Estimates for ideal, clean interfaces

ML-r2SCAN+rVV10 predicts that orthorhombic Na3AgO2(110) grown on B1 MgO(100) has a work of separation of 0.9 J/m².
ML-r2SCAN+rVV10 gives cubic LuRh2(111) grown on hexagonal LiO(0001) (remark: this method failed a lab check: work of separation) a work of separation of 4.7 J/m².
ML-r2SCAN+rVV10 predicts that hexagonal YSi2(10-11) grown on orthorhombic LaRhO3(001) (remark: this method failed a lab check: work of separation) has a work of separation of 2.8 J/m².
ML-r2SCAN+rVV10 predicts that full-Heusler Co2FeGa(100) grown on cubic BaSnO3(100) (remark: this method failed a lab check: work of separation) has a work of separation of 2.7 J/m².